However they are worded, all statements below give machine-learned estimates of the named method's results, not calculations or measurements. Some random noise has been added.

In this work, the pair stabilization energy (energy saved by combining two neutral defects into a neutral complex) for the nearest-neighbour configuration of Cu at an interstitial site and the Au interstitial in GaP (F-43m) at the ML-estimated HSE06 level is 1.2 eV.
Our ML-estimated HSE06 estimate of the pair binding energy (neutral charge states, negative if unbound) for interstitial vanadium next to Hf at an interstitial site in MgO (Fm-3m) is 4.7 eV.
If ML-estimated HSE06 is used for the Ag interstitial next to N on the O sublattice in α-quartz SiO2, the resulting neutral-pair binding energy is 5.39 eV.
In the ML-estimated HSE06 description of the 1NN complex of W at a site normally held by Al with the Se_N substitutional defect in AlN, the neutral-pair binding energy is 0.3 eV.
The ML-estimated HSE06 pair binding energy (energy of the isolated neutral defects minus that of the neutral pair) for substitutional Zn on the Ca site adjacent to the Zn_i defect in fluorite CaF2 is 1.9 eV.
What does ML-estimated HSE06 give for the pairwise binding energy of the nearest-neighbour pair of Ni at an interstitial site and the Zr interstitial in monoclinic HfO2 (remark: all defects neutral)? -0.3 eV.
Density functional theory with ML-estimated HSE06 puts the pair binding strength (energy by which the neutral pair lies below its separate neutral constituents) for the defect formed when the N monovacancy captures an extra vanadium atom between lattice sites in AlN at about 3.0 eV.
The short answer is that the ML-estimated HSE06 pairing energy (isolated neutral defects minus neutral pair, positive if bound) for C on the S sublattice paired with the Sb-on-S substitution at nearest-neighbour distance in zinc-blende ZnS is 1.33 eV.
The short answer is that the ML-estimated HSE06 defect-pair binding energy for the S-on-O substitution and a vacancy left by a missing O atom in adjacent positions in the SrTiO3 lattice (remark: all defects neutral) is 0.66 eV.
With the ML-estimated HSE06 functional, the pair stabilization energy (energy saved by combining two neutral defects into a neutral complex) for the nearest-neighbour pair of Br occupying one Se site and the Fe interstitial in zinc-blende ZnSe works out to 0.7 eV.
Estimated pair binding energy for monolayer WSe2 containing one H atom in place of a host Se atom and one Ni atom in place of a host W atom as nearest neighbours (remark: all defects neutral) (ML-estimated HSE06): 1.73 eV.
Evaluating the pair binding strength (energy by which the neutral pair lies below its separate neutral constituents) for vanadium substituting for In and an extra Li atom between lattice sites on neighbouring sites in bixbyite In2O3 with ML-estimated HSE06 gives 0.3 eV.
Turning to the nearest-neighbour pair of an adsorbed Sc atom and La occupying one Mo site in monolayer MoS2, the ML-estimated HSE06 defect-pair binding energy (all species neutral, positive for attraction) amounts to 2.82 eV.
This section concerns a single Pt adatom immediately neighbouring a single Ti adatom in monolayer MoTe2 (remark: all defects neutral), whose defect-defect binding energy in ML-estimated HSE06 is about 2.9 eV.
In the ML-estimated HSE06 description of a defect pair in Sc2O3 with Al at an interstitial site next to substitutional P on the O site, the pairing energy (isolated neutral defects minus neutral pair, positive if bound) is 4.1 eV.
ML-estimated HSE06 predicts the binding energy (energy released when two neutral defects form a neutral pair) for an extra W atom between lattice sites with the H interstitial as its nearest neighbour in zinc-blende InP to be 1.6 eV.
